Approximate values from a learned model for known or invented materials

When 2L-ScOCl is calculated with ML-r²SCAN+rVV10 (remark: this method failed a lab check), the W_sep is 0.209 J m⁻².
We ran ML-r²SCAN+rVV10 on bilayer SrI2O4 (remark: this method failed a lab check) and found that its W_sep is 0.457 J m⁻².